# Values estimated by a neural network for possibly hypothetical materials (not simulated directly)

Calculations on Co0.73Ta0.07Si0.11B0.09 amorphous alloy with ML-DFT (r2SCAN) (remark: a learned potential made the glass; the modulus is about 15% above a fully relaxed glass's) yield an E-modulus of 175 GPa.
Calculations on a-Ge0.18Te0.67Se0.15 with ML-r2SCAN+rVV10 (remark: a learned potential made the glass) yield an E-modulus of 18.3 GPa.
Calculations on a-In0.14Ge0.12Se0.58S0.16 with ML-r2SCAN+rVV10 (remark: a learned potential made the glass) yield an E-modulus of 19.3 GPa.
With ML-r2SCAN+rVV10, we obtain for amorphous Bi65Cu35 oxide (remark: a learned potential made the glass) an E-modulus of 45.7 GPa.
Calculations on amorphous As16Ge14Te70 with ML-r2SCAN+rVV10 (remark: a learned potential made the glass) yield an E-modulus of 19.5 GPa.
Calculations on a-Co0.57Si0.32P0.11 with ML-DFT (r2SCAN) (remark: a learned potential made the glass; the modulus is about 15% above a fully relaxed glass's) yield an E-modulus of 190 GPa.
With ML-DFT (r2SCAN), we obtain for Co0.56Ga0.12Fe0.11B0.21 amorphous alloy (remark: a learned potential made the glass; the modulus is about 15% above a fully relaxed glass's) an E-modulus of 166 GPa.
With ML-r2SCAN+rVV10, we obtain for amorphous Si83Ta9Y8 oxide (remark: a learned potential made the glass) an E-modulus of 66 GPa.
Calculations on a-Ge0.18Sb0.14Te0.68 with ML-r2SCAN+rVV10 (remark: a learned potential made the glass) yield an E-modulus of 21.2 GPa.
Calculations on amorphous Zr80Si20 oxynitride with 12% N with ML-r2SCAN+rVV10 (remark: a learned potential made the glass) yield an E-modulus of 130 GPa.
Calculations on a-Si–B–C (4 at.% Si, 25 at.% B and 71 at.% C, density 2.778 g/cm³) with ML-r2SCAN+rVV10 (remark: a learned potential made the glass) yield an E-modulus of 429 GPa.
With ML-r2SCAN+rVV10, we obtain for amorphous silicon aluminum oxynitride (Al/(Si+Al) = 0.3, N/(N+O) = 0.44) (remark: a learned potential made the glass) an E-modulus of 163 GPa.
Calculations on amorphous Al54La26N20 oxynitride with 28% N with ML-r2SCAN+rVV10 (remark: a learned potential made the glass) yield an E-modulus of 121 GPa.
With ML-r2SCAN+rVV10, we obtain for a-P0.36Te0.35S0.29 (remark: a learned potential made the glass) an E-modulus of 18.0 GPa.
Calculations on amorphous Y80Ti20 oxide with ML-r2SCAN+rVV10 (remark: a learned potential made the glass) yield an E-modulus of 116 GPa.
Calculations on a-Si0.55Ca0.24Li0.14Ti0.07O1.55 with ML-r2SCAN+rVV10 (remark: a learned potential made the glass) yield an E-modulus of 69 GPa.